Surrogate-model predictions for possibly hypothetical materials:

Li₃GaF₆ [Pna2₁, orthorhombic] was studied in ML-DFT-HSE06, where its electronic permittivity equals 2.0. YPdSb [F4̄3m, cubic] was studied in ML-DFT-r2SCAN, where its electronic permittivity by r2SCAN equals 16. Within ML-r2SCAN+U and HSE06, K₃CoBr₆ [Cccm, orthorhombic] is found to have an electronic permittivity of 3.2. Zn3O2Cl2 [P21/c] was studied in ML-DFT-r2SCAN, where its electronic permittivity by r2SCAN equals 3.5. Within ML-HSEsol, RaScHfSbSe₆ [Pc, monoclinic] is found to have an electronic permittivity of 8. Within ML-DFT-r2SCAN, Y₂MoO₅ [C2/m, monoclinic] is found to have an electronic permittivity of 5.4. Within ML-DFT-HSE06, AgMgBr₃ [P6₃/mmc, hexagonal] is found to have an electronic permittivity of 3.5. Within ML-DFT-r2SCAN, RbNaBeZnP₂ [F222, orthorhombic] is found to have an electronic permittivity by r2SCAN of 6.2. MgZn₃Te₄ [P4̄3m, cubic] was studied in ML-DFT-HSE06, where its electronic permittivity equals 6.7. CaMo3O10 [P21/c] was studied in ML-r2SCANh, where its electronic permittivity equals 4.1. Pb₂Sc₂O₅ [Pbam, orthorhombic] was studied in ML-PBE0, where its electronic permittivity equals 5.1. Sr₂MgMoO₆ [P2₁/c, monoclinic] was studied in ML-DFT-HSE06, where its electronic permittivity equals 4.2. Ca₂YCr₂AsO₈ [P1, triclinic] was studied in ML-r2SCAN+U and HSE06, where its electronic permittivity equals 4.2. Within ML-HSE06, on the structure from r2SCAN+rVV10, Sc₂Zn₂Se₃S₂ [P1, triclinic] is found to have an electronic permittivity in HSE06 of 6.7. Within ML-DFT-HSE06, CsAl₆SbS₁₁ [C2/c, monoclinic] is found to have an electronic permittivity of 4.3. Ni2InO2(RhO3) [Pbam] was studied in ML-DFT-HSE06, where its electronic permittivity equals 5.2. Within ML-DFT-HSE06, Zr₁₂Sn₃PbO₃₂ [P2₁, monoclinic] is found to have an electronic permittivity of 4.5. Cs2K2CuPdCl8 [P21] was studied in ML-r2SCAN+rVV10 and HSE06, where its electronic permittivity equals 3.0. Within ML-DFT-r2SCAN, Ag₂Hg₂SiSeS₄ [C2, monoclinic] is found to have an electronic permittivity by r2SCAN of 7.8. Within ML-r2SCAN and HSE06, Cu₆GeMoO₈ [Cmmm, orthorhombic] is found to have an electronic permittivity of 5.6. Within ML-DFT-r2SCAN, RaSi₂P₂ [P4₂mc, tetragonal] is found to have an electronic permittivity of 10. Within ML-DFT-r2SCAN, Ba6PdS5 [C2/m] is found to have an electronic permittivity by r2SCAN of 5.2. Within ML-DFT-r2SCAN, Tl2SnSe5 [I4/mcm] is found to have an electronic permittivity of 11. ThO(SO₄) [P1̄, triclinic] was studied in ML-DFT-HSE06, where its electronic permittivity equals 2.8.